Machine-learning estimates, not calculations

ML-r2SCAN+rVV10 predicts that CdGeAs2(110)/BiInO3(100) has a work of separation of 1.2 J/m². ML-r2SCAN+rVV10 predicts that Pm-3m NbIr3(100) on Pnnm CuSe2(101) has a work of separation of 3.6 J/m². ML-r2SCAN+rVV10 gives PbS(110)/Ge(110) a work of separation of 1.1 J/m². ML-r2SCAN+rVV10 gives Pm-3m LuMg(100) on C2/m NbAs2(20-1) a work of separation of 3.2 J/m². ML-r2SCAN+rVV10 predicts that Zr(0001) deposited on HfC(001) (rock salt type) (remark: this method has passed no lab check, and failed one on pairs that react) has a work of separation of 3.1 J/m². ML-r2SCAN+rVV10 predicts that MgMoN2(10-12)/ZnSe(100) has a work of separation of 1 J/m². ML-r2SCAN+rVV10 predicts that MoGe2(001)/Cu6Sn5(100) has a work of separation of 2.3 J/m². ML-r2SCAN+rVV10 predicts that Ga(010) deposited on C(111) (diamond structure) (remark: this method failed its lab check) has a work of separation of 1.1 J/m². ML-r2SCAN+rVV10 predicts that In(001)/K3OI(100) (remark: this method failed a lab check: work of separation) has a work of separation of 1.1 J/m². ML-r2SCAN+rVV10 gives P63/mmc Ti2AlN(0001) on Pm-3m Sc3InN(110) a work of separation of 2.3 J/m². ML-r2SCAN+rVV10 predicts that CsO(011)/La2O2Se(01-11) has a work of separation of 0.3 J/m². ML-r2SCAN+rVV10 gives Ru(0001)/SrZnF4(101) (remark: this method failed a lab check: work of separation) a work of separation of 1 J/m². ML-r2SCAN+rVV10 predicts that Ta(110) deposited on Y2Si2O7(111) (thortveitite type) (remark: this method failed a lab check: a work of adhesion's change between two substrates) has a work of separation of 1.4 J/m². ML-r2SCAN+rVV10 predicts that LaCu2(10-11)/GaGeTe(0001) (remark: this method failed a lab check: work of separation) has a work of separation of 0.7 J/m². ML-r2SCAN+rVV10 gives ZnAl2S4(110)/Ga2AsP(100) [zincblende (110)] a work of separation of 0.6 J/m². ML-r2SCAN+rVV10 gives RuB2(001)/InBi(102) a work of separation of 2.3 J/m². ML-r2SCAN+rVV10 predicts that TiAl(101) deposited on GeO2(101) (rutile structure) (remark: this method failed a lab check: a work of adhesion's change between two substrates) has a work of separation of 5 J/m². ML-r2SCAN+rVV10 gives ZnCl2(010)/GaP(110) a work of separation of 0.6 J/m². ML-r2SCAN+rVV10 predicts that V2AlC(0001)/hexagonal CdS(0001)A (remark: this method failed a lab check: work of separation) has a work of separation of 2.9 J/m². ML-r2SCAN+rVV10 gives ZrGeO4(001)/MgO(100) a work of separation of 0.7 J/m². ML-r2SCAN+rVV10 gives cubic LaAlO3(110)/HgCdTe2(100) [zincblende (110)] a work of separation of 0.5 J/m². ML-r2SCAN+rVV10 predicts that Ti2O3(0001)/GdAlO3(110) (remark: this method failed a lab check: work of separation) has a work of separation of 2.5 J/m². ML-r2SCAN+rVV10 gives Fm-3m CoSi2(110) on Cmcm ScGe(001) a work of separation of 2.4 J/m². ML-r2SCAN+rVV10 predicts that P21/m MoTe2(001) on P3121 BeF2(01-11) (remark: this method failed a lab check: work of separation) has a work of separation of 0.2 J/m².